Properties predicted by machine learning (not first-principles results).

Compound  Space group  System  Method  Remark  Result
Li4PaS4  C2/m  -  ML-r2SCAN meta-GGA  -  incompressibility 41.8 GPa
LiLa$_3$SnS$_7$  #173  -  ML-r2SCAN meta-GGA  -  formation energy from the elements -1.93 eV per atom
lanthanum phosphate (010)/silver(001) interface  -  -  ML-r2SCAN+rVV10 with HSE06 band edges  -  n-SBH 3.41 eV
LiIrCdH$_6$  #164  at T = 300 K  ML-r2SCAN meta-GGA  -  κ$_L$ (isotopically pure) 3.4 W/mK
film of cobalt aluminide (110) on titanium dioxide (112) [I4$_1$/amd]  -  -  ML-r2SCAN+rVV10 with HSE06 band edges  this method failed a lab check  n-SBH 0.24 eV
(01$\bar{1}$8)-oriented Sn$_2$InS$_4$ surface  #166  -  ML-RPBE  -  E$_{ads}$ of COOH (RPBE) 0.02 eV
CoFeTi$_4$S$_8$  #2  -  ML-r2SCAN meta-GGA  -  plasma energy ħω_p 1.77 eV
aluminum nitride (0001)/Pt$_2$Sn$_3$ interface  -  -  ML-r2SCAN meta-GGA  -  interfacial energy per unit area (γ$_{int}$) 1.93 J/m²
(0001)-oriented Mg$_2$AgSn$_4$ surface  #166  -  ML-r2SCAN meta-GGA  -  work function 4.21 eV
1L germanium monosulfide contacted by iridium(111)  -  -  ML-r2SCAN+rVV10  -  unrelaxed work of adhesion 2.16 J/m²
a-Ge$_{0.38}$Sb$_{0.14}$Se$_{0.48}$  -  -  an ML model of a learned potential  -  ρ$_{mass}$ 4.85 g/cm3
amorphous Si82Mg10Y8 oxide  -  -  ML-r2SCAN meta-GGA  a learned potential made the glass  form. energy -2.97 eV per atom